Neural-network predictions.

When orthorhombic CuH$_4$C$_4$O$_6$ (C222$_1$, orthorhombic) (at 300 K) is calculated with ML-DFT (r2SCAN), the phonon thermal conductivity of the isotopically pure crystal is 1.6 W/(m K). We ran ML-DFT (r2SCAN) on triclinic Ac$_6$MoO$_{12}$ (P1, triclinic) and found that its effective mass (holes) is 7 m0. When Nb on Th's site in Bi2ThO4I2 (I4/mmm) is calculated with an ML model of the study of a defect (r²SCAN+rVV10, against HSE06's band edges) (remark: further charges may be stable), the E$_{form}$ (mid-gap Fermi level, growth conditions favoring the defect) is 1.6 eV. We ran ML-HSE06 with spin–orbit coupling on In0.875Ga0.125Sb/CdTe on Zn0.375Cd0.625Te(001) (remark: this method failed a lab check) and found that its ΔE$_v$ (In$_{0.875}$Ga$_{0.125}$Sb relative to CdTe) is 0.7 eV. When YB$_{12}$/ZnO(0001) is calculated with ML-DFT (r2SCAN), the specific interfacial energy is -2.0 J/m². When the (110) surface of BeCd3S4 (P-43m) is calculated with ML-r²SCAN+rVV10, the surface energy σ is 0.6 J/m². We ran ML-DFT (r2SCAN) on AgClF2 (R-3m) and found that its predicted energy band gap is 0.0 eV. We ran ML-DFT (r2SCAN) on tetragonal LaRh$_2$Ta$_9$ (I4$_1$/amd, tetragonal) and found that its shear modulus G is 63 GPa. We ran ML-r²SCAN+rVV10 with HSE06 band edges on a hexagonal Zr$_5$Si$_3$(0001)/β-BeO$_2$H$_2$(101) stack (remark: this method failed a lab check) and found that its n-type SBH is 1.6 eV. We ran ML-r²SCAN+rVV10 on Pt(111) deposited on Li$_3$PO$_4$(110) (remark: this method failed a lab check) and found that its W$_{sep}$ is 0.6 J/m². We ran ML-r²SCAN+rVV10 on monoclinic RbFrGeSeS$_2$ (C2/m, monoclinic) and found that its effective mass (holes) is 2.2 m0. We ran ML-r²SCAN+rVV10 on monoclinic NpBr$_4$ (C2/m, monoclinic) and found that its shear modulus G is 8 GPa. When monoclinic Rh$_4$Si$_3$P (Pm, monoclinic) is calculated with ML-DFT (r2SCAN), the ΔE$_f$ is -0.8 eV atom⁻¹. When the GaAs–In$_{0.6875}$Al$_{0.25}$Ga$_{0.0625}$As$_{0.5}$P$_{0.5}$ heterointerface, pseudomorphic on AlAs(110) is calculated with ML-HSE06 with spin–orbit coupling (remark: this method failed a lab check), the ΔE$_v$ (GaAs relative to In$_{0.6875}$Al$_{0.25}$Ga$_{0.0625}$As$_{0.5}$P$_{0.5}$) is 0.1 eV. We ran ML-hybrid DFT (HSE06) on F$_{Cl}$ in monoclinic PoCl$_3$F (C2/m, monoclinic) (remark: further charges may be stable) and found that its charge-state transition level (0/1-) referenced to the VBM is 3.3 eV. When Be(0001) on C(110) (diamond structure) is calculated with ML-r²SCAN+rVV10 with HSE06 band edges, the n-type SBH is 4.1 eV.